Calculated results with some random noise added

## monoclinic HfO2 in P21/c, Sn substituting for Hf paired with W at a Hf site
approximate HSE06 results
binding energy (positive if they attract) (Sn_Hf(-2) + W_Hf(-1) → Sn_Hf–W_Hf(-3)): -0.35 eV